formula & space group & method & lowest plasmon [eV] \\
\hline
TiCoPtZn & F-43m, No. 216 & ML-r²SCAN & 14 \\
Ti6Co5Rh & C2/m & ML-r²SCAN & 15 \\
PaHf & Fm-3m & ML-r²SCAN+rVV10 & 15 \\
Ir3InGa2 & P-3m1 & ML-r²SCAN & 19 \\
SrCu6Ga6 & Immm, No. 71 & ML-r²SCAN & 14 \\
LaRh5Y2 & Immm & ML-r²SCAN & 10 \\
MgP2In5 & Immm & ML-r²SCAN & 13 \\
InMgAgPt & F-43m & ML-r²SCAN & 11 \\
Hf3Au5B2 & P4/mbm, No. 127 & ML-r²SCAN & 14 \\
La2MnGeC & Cm, No. 8 & ML-r²SCAN & 13 \\
CaYMn4Co5Ru5 & P-3c1, No. 165 & ML-r²SCAN & 11 \\
Hf2Mg2Pd3Pt2Au & P3m1, No. 156 & ML-r²SCAN & 12 \\
lacunar spinel GaNb4S8 & - & ML-r²SCAN & 21 \\
Sr2In2Ag2IrAu & R3m, No. 160 & ML-r²SCAN & 10 \\
Ti4Zn3PdPt8 & C2/m, No. 12 & ML-r²SCAN & 13 \\
Au2PtZn3Al4 & P-4m2, No. 115 & ML-r²SCAN & 15 \\